Properties predicted by machine learning for possibly hypothetical materials (not simulated directly):

| Crystal | Symmetry | Theory | Shear modulus of elasticity [GPa] |
|---|---|---|---|
| KNaAl2Te2S2 | P-1, triclinic | ML-r2SCAN+rVV10 | 9.4 |
| Zn2Te3 | R-3c | ML-r2SCAN+rVV10 | 16.1 |
| RbK2As | Fm-3m | ML-r2SCAN+rVV10 | 10.6 |
| CsSrTaO4 | Pnma | ML-r2SCAN meta-GGA | 19.8 |
| ScZr4Ge3 | I4/mcm, tetragonal | ML-r2SCAN meta-GGA | 62 |
| Hf2TlCuBiS5 | I4/mmm, tetragonal | ML-r2SCAN+D4 | 29.7 |
| BaCa(RhO3)F | Cm, monoclinic | ML-r2SCAN meta-GGA | 43.7 |
| K4Y2Bi2P6O23 | I-4m2 | ML-r2SCAN meta-GGA | 42.4 |
| (NH4)2TaF7 | P21/c | ML-r2SCAN+rVV10 | 11.4 |
| Ca2ZrPd3Ti4 | P-4m2, tetragonal | ML-r2SCAN meta-GGA | 27.1 |
| Cs2K2Si2PdRh2S11 | C2/c | ML-r2SCAN+rVV10 | 14.6 |
| Tl3PHg2S2 | P2_12_12, orthorhombic | ML-r2SCAN meta-GGA | 8.1 |